Co2SrLaO4 (P2/m) by ML-DFT (r2SCAN) -> elastic constant (C12) 83 GPa